Compound & Space group & Case & Theory & Remark & Result \\
\hline
Ta & Im-3m & dilute Ba solute & ML-DFT-r2SCAN & - & heat of solution from its element 5.01 eV \\
NbC(100)/ML BiOBr junction & - & - & ML-r²SCAN+rVV10 with HSE06 band edges & this method failed a lab check & electron barrier -0.55 eV \\